Task: estimate the ML-r2SCAN result for monoclinic Ca2MgNi4As4 (Pm, monoclinic).
Answer: rigidity modulus 45 GPa

Task: estimate the ML model of a dielectric-dependent hybrid with spin–orbit coupling result for the interface of La0.5Bi0.5Al0.75Sc0.25O3 with K0.5Na0.5Ta0.5Sb0.5O3, pseudomorphic on NdScO3(001) (remark: this method failed a lab check).
Answer: band offset CBM(K0.5Na0.5Ta0.5Sb0.5O3) − CBM(La0.5Bi0.5Al0.75Sc0.25O3) 0.1 eV